Source of all values: a machine-learned model estimating the named method's output, not calculations or measurements. Some random noise has been added.

The E_bind (energy cost of separating the pair) for neutral pair from neutral constituents for the (Ti_Zn–V_O) defect complex in B4 ZnO, according to ML-predicted HSE06, is about 0.08 eV.
For Be on Si's site next to Ru on Ge's site in zinc-blende SiGe (F-43m, an ordered alloy), the Eb for neutral defects (isolated defects minus complex) at the ML-predicted HSE06 level of theory is about 0.4 eV.
As for Pt(001) on O-terminated PdCoO2(0001) with 7.3 atoms/nm² of N between them (remark: not checked against measurements), the impurity-modified work of separation with ML-predicted r²SCAN comes out at 0.12 J/m².
With the ML-predicted HSE06 functional, the complex binding energy (positive = bound) for neutral defects for the V_Si-Se_Ge complex in zinc blende Si0.5Ge0.5 (ordered mixed crystal) works out to 2.4 eV.
For reference, the ML-predicted HSE06 pairing energy for neutral defects (energy released on pairing) for titanium in an interstitial position next to sulfur in an interstitial position (Tiᵢ–Sᵢ) in bixbyite In₂O₃ (Ia3̄) is about 3.51 eV.
The short answer is that the ML-predicted HSE06 stepwise interstitial binding energy for a vacant site bordered by three C in substitutional positions in diamond cubic Si after capturing S at an interstitial site (remark: all defects neutral) is 4.2 eV.
Estimated complex binding energy (> 0 is attractive) for neutral defects for O replacing Ge paired with F replacing Ge (O_Ge–F_Ge) in zinc-blende Si0.5Ge0.5 (F-43m, an ordered alloy) (ML-predicted HSE06): 1.1 eV.
ML-predicted r²SCAN | Rh(001) bonded to polar orthorhombic hafnia-type HfO2(100) with Cl at a coverage of 0.85 ML in between (remark: not checked against measurements) | impurity-modified work of separation | 0.29 J/m²
With ML-predicted HSE06, the binding energy (positive = bound) for neutral defects for a complex of arsenic replacing oxygen and boron replacing yttrium in cubic yttrium sesquioxide (Ia-3, no. 206) is 1.24 eV.
For a system consisting of Cr(110) deposited over Mg at a coverage of 0.17 ML on Zr-terminated SrZrO3(101) (remark: not checked against measurements), the ML-predicted r²SCAN relaxed separation work (lower of the values for leaving the impurity on the film or on the substrate) is 1.7 J/m².
